ML-HSE06 predicts that tetragonal MgAl3SnN5 (I-4) has a predicted band gap E_g of 3.62 eV.
ML-r2SCAN+rVV10 predicts that an antimony(01-12) contact to ML platinum ditelluride has an unrelaxed interfacial cleavage energy of 0.41 J/m².
ML-r2SCAN gives hexagonal Li3(O2)F (P6_3/mmc) an effective mass of a hole (m*_h) of 2.88 m₀.
ML-r2SCAN gives monoclinic Pb2Zr3O8 (C2/m) a high-frequency relative permittivity of 4.68.
ML-r2SCAN+rVV10 with HSE06 band edges gives P-1 HfZrO4(001) [baddeleyite (001)] on R-3m RbHoSe2(10-14) (remark: 4f levels left out) a VBO (film − the substrate) of -2.65 eV.
ML-r2SCAN predicts that Ga2AsP(110) contacted by ScPt3 has an interface energy of 0.46 J/m².
ML-r2SCAN+rVV10 gives a film of tetragonal indium(110) on tetragonal zinc aluminum selenide (001) (remark: this method failed a lab check) a work of separation per unit area of 0.65 J/m².
ML-r2SCAN+rVV10 gives the CrPSe3 homobilayer (remark: this method failed a lab check) a separation energy per unit area of 0.287 J/m².
ML-r2SCAN predicts that rhombohedral Rb2InAg2RhF10 (R-3) has an electron effective mass of 1.06 m₀.
ML-r2SCAN gives amorphous N46Si24Au13H17 at 2.541 g/cm³ (remark: a learned potential made the glass) a static dielectric constant of 9.5.
ML-r2SCAN+rVV10 gives amorphous As20S80 (remark: a learned potential made the glass) a material density of 2.50 g/cm³.
ML-HSE06 predicts that hexagonal ScAl4N5 (P6_3mc) has a high-frequency relative permittivity of 4.63.
ML-r2SCAN predicts that a tetragonal PtO(2 1 0) slab has a work function of 5.82 eV.
ML-r2SCAN+rVV10 predicts that a Cu3Au(111)/α-MoB-structured molybdenum monoboride (112) stack (remark: this method failed a lab check) has an interface separation energy of 3.24 J/m².
ML-r2SCAN+rVV10 with HSE06 band edges predicts that a film of hexagonal titanium diboride (0001) on monoclinic gallium(III) selenide (010) (remark: this method failed a lab check) has an n-type Schottky barrier of 0.74 eV.
ML-vdW-DF-cx gives NaBaPoBr (Pa-3) an E_f of -1.52 eV per atom.